Neural-network predictions for possibly hypothetical materials:

ML-HSE06 with spin–orbit coupling gives the Zn0.5625Cd0.4375Se–In0.9375Ga0.0625P heterointerface on a (001) ZnSe substrate (remark: this method failed a lab check) a VBO (Zn0.5625Cd0.4375Se relative to In0.9375Ga0.0625P) of -0.42 eV.
ML-r²SCAN predicts that Zr2In3C4 (P63/mmc) has a bulk elastic modulus of 136 GPa.
an ML model of a dielectric-dependent hybrid with spin–orbit coupling predicts that the PbHf0.25Ge0.75O3–K0.5Ag0.5NbO3 heterointerface on a (001) NdGaO3 substrate (remark: this method failed a lab check) has a VBO (PbHf0.25Ge0.75O3 relative to K0.5Ag0.5NbO3) of 0.20 eV.
ML-r2SCAN+rVV10 predicts that AsTeCl (102) (Pnma) has a surface energy per unit area of 0.24 J m⁻².
ML-r2SCAN+rVV10 with HSE06 band edges gives In vacancy in SrIn2S4 (Fddd) (in the growth that favours it most) (remark: further charges may be stable) an E_form (E_F at midgap) of 2.27 eV.
ML-HSE06 with spin–orbit coupling gives the Si0.28125Ge0.71875–Al0.5Ga0.5As0.8125Sb0.1875 heterointerface on a (110) GaAs substrate (remark: this method failed a lab check) a CBO (Al0.5Ga0.5As0.8125Sb0.1875 relative to Si0.28125Ge0.71875) of 0.21 eV.
ML-r2SCAN+rVV10, without spin-orbit coupling, over all directions gives SrY2Se4 (Pnma) an average electron effective mass of 0.52 m₀.
an ML model of the study of a defect (r2SCAN, against HSE06's band edges, with one trapped carrier's self-interaction removed) predicts that Bi replacing Te in La4N2Te3 (Pnma) (remark: further charges may be stable) has an E_form (mid-gap Fermi level, growth conditions favoring the defect) of 0.75 eV.